Rough figures, taken from calculations and perturbed at random

We ran approximate HSE06 hybrid DFT on Y on Al's site next to interstitial N in wurtzite AlN in P63mc and found that its transition level below conduction band (-1/-3) is 1.05 eV. We ran approximate HSE06 hybrid DFT on N on Si's site next to interstitial Ni in diamond cubic Si in Fd-3m (remark: the host may rearrange around N_Si–Ni_i(0); the host may rearrange around N_Si–Ni_i(-1)) and found that its transition level below conduction band (0/-1) is 0.15 eV. When substitutional Y on the Zr site paired with substitutional C on the O site in HfZrO₄ (HZO) in #7 (an ordered alloy) is calculated with approximate HSE06 hybrid DFT, the transition level below conduction band (+1/-1) is 2.16 eV. When F on O's site next to N on O's site in bixbyite In2O3 in Ia-3 is calculated with approximate HSE06 hybrid DFT, the transition level below conduction band (+2/+1) is 1.22 eV. We ran approximate HSE06 hybrid DFT on a Sr vacancy paired with substitutional Mg on the Ti site in antiferrodistortive STO (remark: sensitive to the host's soft mode; the perfect host can distort, which the reference lacks; the host may rearrange around Mg_Ti–v_Sr(0); Mg_Ti–v_Sr(-4) may not be converged) and found that its transition level below conduction band (0/-4) is 2.73 eV. We ran approximate HSE06 hybrid DFT on a Zn vacancy paired with substitutional Mg on the Zn site in InGaZnO₄ (IGZO) in #10 (an ordered alloy) (remark: the host may rearrange around Mg_Zn–v_Zn(+1); a lower state of Mg_Zn–v_Zn(+1) may be missing) and found that its transition level below conduction band (+1/-2) is 1.88 eV. When Ga on As's site next to In on Ga's site in zinc-blende GaAs in F-43m is calculated with approximate HSE06 hybrid DFT, the transition level below conduction band (-1/-2) is 0.4 eV. When substitutional Ti on the Al site paired with substitutional C on the O site in alpha-aluminum oxide in #167 is calculated with approximate HSE06 hybrid DFT, the transition level below conduction band (-1/-2) is 1.52 eV.